Estimated by a model fitted to DFT

Within ML-r²SCAN+rVV10, Cmcm Ca3VN3(010) covered by P3_112 V6C5(0001) (remark: this method failed a lab check: work of separation) is found to have a work of separation per unit area of 2.18 J/m2. Pm-3m SrMg(100) covered by C2/m Hf2Te(001) was studied in ML-r²SCAN+rVV10, where its work of separation per unit area equals 1.06 J/m2. I-42d ZnGeP2(110) covered by Fm-3m HoS(100) was studied in ML-r²SCAN+rVV10 (remark: this method failed a lab check: work of separation), where its work of separation per unit area equals 1.26 J/m2. P2_1/m TiS3(001) covered by Fm-3m Cu(110) was studied in ML-r²SCAN+rVV10 (remark: this method failed a lab check: work of separation), where its work of separation per unit area equals 1.49 J/m2. the interface between Ru(0001) and B-terminated aluminium diboride-type MgB2(10−14) was studied in ML-r²SCAN+rVV10 (remark: this method has passed no lab check, and failed one on pairs that react), where its interface separation energy equals 3.71 J/m2. Within ML-r²SCAN+rVV10, Fd-3m Mg2GeO4(110) covered by Fm-3m Ag(110) (remark: this method failed a lab check: work of separation) is found to have a work of separation per unit area of 1.39 J/m2. P-3m1 ZrTe2(0001) covered by P6_3/mmc Nb2AlC(0001) was studied in ML-r²SCAN+rVV10, where its work of separation per unit area equals 2.05 J/m2. Within ML-r²SCAN+rVV10, R-3c LaAlO3(01-12) on R-3m RbLaO2(10-14) is found to have a work of separation per unit area of 0.98 J/m2. Within ML-r²SCAN+rVV10, Pm-3m HoTl(100) covered by P4/nmm HfSiS(001) is found to have a work of separation per unit area of 1.72 J/m2. Within ML-r²SCAN+rVV10, P6_3/mmc Ti2AlC(0001) covered by P4/mmm CuAu(110) is found to have a work of separation per unit area of 4.41 J/m2. I4/mcm Hf2Si(101) covered by Fm-3m ThN(100) was studied in ML-r²SCAN+rVV10, where its work of separation per unit area equals 2.32 J/m2. Within ML-r²SCAN+rVV10, Pnma PbCl2(001) covered by Cmmm Nb5B6(010) (remark: this method failed a lab check: work of separation) is found to have a work of separation per unit area of 1.63 J/m2. P6/mmm NdGa2(10-12) on Pm-3m YAg(110) was studied in ML-r²SCAN+rVV10, where its work of separation per unit area equals 2.06 J/m2. Within ML-r²SCAN+rVV10, P4/nmm CuMnAs(100) covered by P6_3/mmc Cr2AlC(0001) is found to have a work of separation per unit area of 3.9 J/m2. Within ML-r²SCAN+rVV10, I4/mmm Pa(110) on Fm-3m PaAs(100) is found to have a work of separation per unit area of 2.73 J/m2. Pnma BaSi2O5(100) covered by P6_3/mmc Zr3Al3C5(0001) was studied in ML-r²SCAN+rVV10 (remark: this method failed a lab check: work of separation), where its work of separation per unit area equals 0.55 J/m2. Within ML-r²SCAN+rVV10, P6_3/mmc LiO(10-10) covered by 4H SiC(10-10) is found to have a work of separation per unit area of 1.27 J/m2. Within ML-r²SCAN+rVV10, Pnma CoB(210) covered by P6/mmm NbAu2(11-20) is found to have a work of separation per unit area of 3.68 J/m2. Within ML-r²SCAN+rVV10, R-3m AgScO2(01-12) covered by Fm-3m Cu(100) (remark: this method failed a lab check: work of separation) is found to have a work of separation per unit area of 1.34 J/m2. Pnma NaMgF3(001) covered by P4_2/mnm NiF2(100) was studied in ML-r²SCAN+rVV10, where its work of separation per unit area equals 1.36 J/m2. Within ML-r²SCAN+rVV10, Pm-3m MgPd(100) covered by Pm-3m CoAl(110) is found to have a work of separation per unit area of 3.4 J/m2. P6_3/mmc Co(0001) covered by Pmmn RuB2(001) was studied in ML-r²SCAN+rVV10, where its work of separation per unit area equals 3.05 J/m2. Cmcm BaZnOS(110) covered by P6_3/mmc Ti2GaC(10-10) was studied in ML-r²SCAN+rVV10 (remark: this method failed a lab check: work of separation), where its work of separation per unit area equals 2.48 J/m2. P-3m1 Ta2C(0001) covered by P6_222 NbSi2(10-10) was studied in ML-r²SCAN+rVV10, where its work of separation per unit area equals 4.39 J/m2. R-3c InF3(01-12) on I-42d MgSiAs2(100) was studied in ML-r²SCAN+rVV10, where its work of separation per unit area equals 1.63 J/m2. Within ML-r²SCAN+rVV10, P-3m1 TiS2(0001) covered by Fd-3m LaNi2(111) (remark: this method failed a lab check: work of separation) is found to have a work of separation per unit area of 1.69 J/m2. P-4m2 InGaSb2(100) [zincblende (110)] covered by I-42d CuGaSe2(110) was studied in ML-r²SCAN+rVV10, where its work of separation per unit area equals 0.48 J/m2. Pnma YScO3(100) covered by R-3 CaSnO3(10-14) was studied in ML-r²SCAN+rVV10, where its work of separation per unit area equals 2.31 J/m2. P-3m1 BaMg2Sb2(0001) covered by Pm-3m YZn(100) was studied in ML-r²SCAN+rVV10 (remark: this method failed a lab check: work of separation), where its work of separation per unit area equals 1.46 J/m2. Within ML-r²SCAN+rVV10, R-3m BaGeF6(01-12) covered by P6_3/mmc Co(10-10) (remark: this method failed a lab check: work of separation) is found to have a work of separation per unit area of 0.55 J/m2. Within ML-r²SCAN+rVV10, C2/c CaGa4O7(100) covered by Fm-3m Mg2Sn(111) is found to have a work of separation per unit area of 1.62 J/m2. Fm-3m GeTe(100) covered by P4/nmm LaOCl(001) was studied in ML-r²SCAN+rVV10, where its work of separation per unit area equals 0.47 J/m2.